Estimates for ideal, clean interfaces

{"formula": "hexagonal AuSn(10-11)/bcc Nb(111) junction", "xc": "ML-r2SCAN+rVV10", "work per unit area to separate the interface into two free surfaces [J/m^2]": 3.41}
{"formula": "hexagonal NiSb(10-10)/cubic ScAs(100) junction", "xc": "ML-r2SCAN+rVV10", "work per unit area to separate the interface into two free surfaces [J/m^2]": 0.69}
{"formula": "orthorhombic Au2O3(110)/orthorhombic LaGaO3(110) junction", "xc": "ML-r2SCAN+rVV10", "work per unit area to separate the interface into two free surfaces [J/m^2]": 1.93}
{"formula": "P42/ncm AuBr(001) on P42/mnm SnO2(101)", "xc": "ML-r2SCAN+rVV10", "work per unit area to separate the interface into two free surfaces [J/m^2]": 0.31}
{"formula": "rhombohedral Al6Ge5(11-20)/rhombohedral YOF(01-12) junction", "xc": "ML-r2SCAN+rVV10", "work per unit area to separate the interface into two free surfaces [J/m^2]": 1.15}
{"formula": "rhombohedral Ti5Al2C3(0001)/rhombohedral Sb2TeSe2(0001) junction", "xc": "ML-r2SCAN+rVV10", "remark": "this method failed a lab check: work of separation", "work per unit area to separate the interface into two free surfaces [J/m^2]": 2.78}
{"formula": "tetragonal V3B2(110)/cubic ScAl3(100) junction", "xc": "ML-r2SCAN+rVV10", "work per unit area to separate the interface into two free surfaces [J/m^2]": 4.15}
{"formula": "cubic Pd3Sn(111)/cubic CoAl2O4(111) junction", "xc": "ML-r2SCAN+rVV10", "remark": "this method failed a lab check: work of separation", "work per unit area to separate the interface into two free surfaces [J/m^2]": 1.33}